Calculated results with some random noise added

Compound; Space group; System; Functional; Remark; Result
wurtzite AlN; -; Hf on Al's site next to Mg on Al's site; approximate HSE06; -; binding energy at E_F = mid-gap 0.83 eV
zinc-blende GaAs; F-43m; S on As's site next to Zn on Ga's site; approximate HSE06; -; equilibrium binding energy at the valence band's top 0.63 eV
4H-SiC; P63mc; one P atom in place of a host C atom adjacent to P substituting for Si; approximate HSE06; -; fixed-charge binding energy (q = 0) 1.15 eV
α-quartz SiO2; -; nearest-neighbour pair of Sn occupying one Si site and substitutional C on the Si site; approximate HSE06; -; binding energy associated with C_Si(0) + Sn_Si(0) → C_Si–Sn_Si(0) 0.41 eV
β-Ga2O3; C2/m; Be_Ga-Ga_i complex; approximate HSE06; Be_Ga–Ga_i(+2) has rearranged away from the named sites; binding energy for all-neutral constituents 4.61 eV
silicon; -; complex of a F interstitial and interstitial H; approximate HSE06; -; binding energy of the complex formed via F_i(+1) + H_i(-1) → F_i–H_i(0) 1.37 eV
hexagonal GaN; -; Si on Ga's site next to interstitial H; approximate HSE06; -; binding energy (positive if they attract) (between neutral defects) 1.12 eV
diamond-cubic Ge; Fd-3m; Sn on Ge's site next to interstitial Li; approximate HSE06; -; binding energy with pair and constituents neutral 0 eV
polar orthorhombic HfO2; Pca21; titanium replacing a hafnium atom beside a scandium atom occupying a hafnium site; approximate HSE06; "the host may rearrange around Sc_Hf–Ti_Hf(+2); the host may rearrange around Sc_Hf(+1)"; complex binding energy, Sc_Hf(+1) + Ti_Hf(+1) → Sc_Hf–Ti_Hf(+2) 0.17 eV
zinc-blende CdTe; -; nearest-neighbour configuration of substitutional Cl on the Te site and the As-on-Te substitution; approximate HSE06; -; neutral complex dissociation energy 1.55 eV
ZB InP; -; S on the P sublattice paired with the In vacancy at nearest-neighbour distance; approximate HSE06; "S_P–v_In can rearrange into a lower defect; v_In can rearrange into a lower defect"; energy gain upon S_P(+1) + v_In(-1) → S_P–v_In(0) 0.74 eV
c-In2O3; -; Ga at a site normally held by In immediately neighbouring a single O interstitial; approximate HSE06; -; complex binding energy, Ga_In(0) + O_i(+2) → Ga_In–O_i(+2) 0.6 eV
monoclinic ZrO2; -; substitutional Cl on the O site with one Ge atom in place of a host Zr atom as its nearest neighbour; approximate HSE06; "Cl_O–Ge_Zr(+5) may not be converged; the host may rearrange around Cl_O–Ge_Zr(+5); the host may rearrange around Cl_O(+3)"; stabilization energy of the pair in Cl_O(+3) + Ge_Zr(+1) + h⁺ → Cl_O–Ge_Zr(+5) 1.43 eV
α-Al2O3; -; Y occupying one Al site and the Ca-on-Al substitution side by side; approximate HSE06; -; energy released by the reaction Ca_Al(+1) + Y_Al(+1) → Ca_Al–Y_Al(+2) -0.23 eV
h-BN; -; empty N lattice site as a nearest neighbour of a vacancy on the B sublattice; approximate HSE06; v_B can rearrange into a lower defect; pair binding energy at total charge -1 5.83 eV
cubic Sc2O3; -; vacancy left by a missing O atom adjacent to an empty O lattice site; approximate HSE06; -; fixed-charge binding energy for v_O(+1) + v_O(+2) → v_O–v_O(+3) -0.6 eV
CuAu-I ordered InGaAs2; P-4m2; nearest-neighbour pair of Zn substituting for Ga and the Ga vacancy, an ordered alloy; approximate HSE06; "Zn_Ga–v_Ga(-1) can rearrange into a lower defect; Zn_Ga–v_Ga can rearrange into a lower defect; v_Ga can rearrange into a lower defect"; neutral-state association energy -0.14 eV